Estimated by a model fitted to DFT

Crystal & Space group & Case & Functional & Remark & Result \\
\hline
anatase (TiO₂) & - & Sb–Te defect pair (SbTi–TeO) & ML-predicted HSE06 hybrid DFT & - & E_b for Sb_Ti• + Te_O•••• -> (Sb_Ti–Te_O)••••• (positive means attraction) -0.47 eV \\
Cu₂O & Pn3̄m, #224 & diffusion of interstitial B, cuprite, triply positive & ML-r2SCAN meta-GGA & - & migration barrier 0.89 eV \\
diamond cubic Si & - & As–Co defect pair (As_Si–Coᵢ) & ML-predicted HSE06 hybrid DFT & shallow levels aren't counted & transition level ε(0/+) measured from the VBM 0.85 eV \\
AlN & P63mc & Ni migration by the interstitial mechanism, wurtzite, charge +1 & estimated HSE06 hybrid DFT & - & migration barrier 1 eV \\
monoclinic ZrO₂ & P2₁/c, #14 & C–K defect pair (CO–KZr) & ML-HSE06 hybrid DFT & shallow levels aren't counted & transition level ε(+/3+) measured from the VBM 2.67 eV \\
monoclinic HfO2 & P21/c & Nb on Hf's site next to Ti on Hf's site & surrogate HSE06 hybrid DFT & shallow levels aren't counted & transition level ε(2-/-) measured from the VBM 4.77 eV \\
Y₂O₃ & Ia3̄, #206 & diffusion of interstitial Sc, bixbyite, triply positive & ML-r2SCAN meta-GGA & - & migration barrier 1.72 eV \\
β-Ga₂O₃ & - & La–Sn defect pair (LaGa–SnGa) & ML-estimated HSE06 hybrid DFT & shallow levels aren't counted & transition level ε(+/2+) measured down from the CBM 3.86 eV \\
BN & P6₃/mmc, #194 & diffusion of interstitial Cr, hexagonal, triply positive & ML-predicted r2SCAN meta-GGA & - & migration barrier 0.97 eV \\
diamond-cubic Ge & - & Si–Zr defect pair (SiGe–ZrGe) & ML-HSE06 hybrid DFT & - & E_b for Si_Ge× + Zr_Ge× -> (Si_Ge–Zr_Ge)× (positive means attraction) 0.02 eV \\
Si2N2O & Cmc21 & B on Si's site next to interstitial F & surrogate HSE06 hybrid DFT & shallow levels aren't counted & transition level ε(0/+) measured from the VBM 0.16 eV \\
MgO & Fm3̄m, #225 & diffusion of the Br_O-V_O complex, rock-salt, triply positive & ML-estimated HSE06 hybrid DFT & - & migration barrier 2.52 eV \\
CuAu-type In₀.₅Ga₀.₅As & - & In–Sr defect pair (InAs–SrGa), an ordered alloy & ML-predicted HSE06 hybrid DFT & - & E_b for Fermi energy at the conduction band edge (positive means attraction) -0.11 eV \\
A-type La₂O₃ & - & C–Sr defect pair (CLa–SrLa) & surrogate HSE06 hybrid DFT & - & E_b for Fermi energy at mid-gap (positive means attraction) 0.42 eV \\
theta-Al₂O₃ & - & vacancy–Li defect pair (V_Al–Liᵢ) & estimated HSE06 hybrid DFT & - & E_b for V_Al′′ + Liᵢ• -> (V_Al–Liᵢ)′ (positive means attraction) 2.66 eV \\
wurtzite GaN & P6₃mc, #186 & Ba at the Ga position neighboring interstitial vanadium & ML-predicted HSE06 hybrid DFT & shallow levels aren't counted & transition level ε(+/2+) measured from the VBM 1.86 eV \\
4H-SiC & - & F–C defect pair (F_C–Cᵢ) & estimated HSE06 hybrid DFT & shallow levels aren't counted & transition level ε(0/+) measured from the VBM 2.19 eV \\
InGaZnO₄ & P2/m, #10 & Sc–Ti defect pair (ScIn–TiGa), an ordered alloy & ML-predicted HSE06 hybrid DFT & - & E_b for neutral defects (positive means attraction) 0.08 eV \\
zinc blende ZnS & F4̄3m, #216 & Sn–Y defect pair (SnZn–YZn) & ML-estimated HSE06 hybrid DFT & shallow levels aren't counted & transition level ε(+/3+) measured down from the CBM 1.9 eV \\
InP & F4̄3m, #216 & diffusion of interstitial Mo, zinc-blende, net charge 0 & surrogate HSE06 hybrid DFT & - & migration barrier 1.15 eV \\
ordered Hf₀.₅Zr₀.₅O₂ & Pc, #7 & Ge–Sr defect pair (GeZr–SrHf), an ordered alloy & ML-estimated HSE06 hybrid DFT & shallow levels aren't counted & transition level ε(4-/2-) measured from the VBM 4.56 eV \\
low quartz (SiO₂) & - & Mg–Na defect pair (Mg_Si–Naᵢ) & ML-estimated HSE06 hybrid DFT & - & E_b for Mg_Si• + Naᵢ• -> (Mg_Si–Naᵢ)•• (positive means attraction) 0.1 eV \\
beta-Si₃N₄ & - & Mn–Sn defect pair (MnSi–SnSi) & ML-predicted HSE06 hybrid DFT & - & E_b for neutral defects (positive means attraction) 0.09 eV \\
cassiterite (SnO₂) & - & Ca–Zn defect pair (CaSn–ZnSn) & ML-estimated HSE06 hybrid DFT & - & E_b for Ca_Sn′′ + Zn_Sn′ -> (Ca_Sn–Zn_Sn)′′′ (positive means attraction) -0.11 eV \\